Machine-learning estimates, not calculations

Q: What does surrogate r²SCAN+rVV10 give for the SrPd2 (110)/RbNdO2 (10-14) interface (remark: this method failed a lab check: work of separation)?
A: The separation work is 1 J m⁻².

Task: estimate the surrogate r²SCAN+rVV10 result for the SrMg2As2 (0001)/AlP (110) interface.
Answer: separation work 0.9 J m⁻²

Task: estimate the surrogate r²SCAN+rVV10 result for the CuAl2 (211)/Nb3Si2 (111) interface.
Answer: separation work 3.5 J m⁻²

Task: estimate the surrogate r²SCAN+rVV10 result for the Al (111)/KF (100) interface (remark: this method failed a lab check: work of separation).
Answer: separation work 0.3 J m⁻²

Q: What does surrogate r²SCAN+rVV10 give for the trigonal SiO2 (10-10)/NiF2 (110) interface?
A: The separation work is 2 J m⁻².

Q: What does surrogate r²SCAN+rVV10 give for Cmcm CaAg(111) on P63/m Ti3Se4(10-10)?
A: The separation work is 1.3 J m⁻².

Task: estimate the surrogate r²SCAN+rVV10 result for the Mo3B2 (110)/HoNiSb (110) interface (remark: this method failed a lab check: work of separation).
Answer: separation work 3.4 J m⁻²

Q: What does surrogate r²SCAN+rVV10 give for the CaTiO3 (010)/BaSnF6 (10-10) interface?
A: The separation work is 1 J m⁻².

Task: estimate the surrogate r²SCAN+rVV10 result for the NbSe2 (0001)/TiRe (111) interface.
Answer: separation work 2.5 J m⁻²

Task: estimate the surrogate r²SCAN+rVV10 result for the Pb (111)/TlBiS2 (10-14) interface (remark: this method failed a lab check: work of separation).
Answer: separation work 0.6 J m⁻²

Q: What does surrogate r²SCAN+rVV10 give for the Cd (10-11)/Nb3Sn (100) interface?
A: The separation work is 2.5 J m⁻².

Task: estimate the surrogate r²SCAN+rVV10 result for the AuSn (10-10)/hexagonal MoS2 (0001) interface (remark: this method failed a lab check: work of separation).
Answer: separation work 0.5 J m⁻²

Task: estimate the surrogate r²SCAN+rVV10 result for the HoTe (100)/AlO2H (100) interface (remark: this method failed a lab check: work of separation).
Answer: separation work 0.7 J m⁻²

Q: What does surrogate r²SCAN+rVV10 give for P6/mmm YbSi2(11-20) on P63/m Nb3Se4(11-20)?
A: The separation work is 0.9 J m⁻².

Q: What does surrogate r²SCAN+rVV10 give for I4/mcm CuAl2(110) on P6/mmm ThNi2(0001)?
A: The separation work is 4 J m⁻².

Q: What does surrogate r²SCAN+rVV10 give for Fm-3m BaO(100) on I41/a SrMoO4(101)?
A: The separation work is 0.6 J m⁻².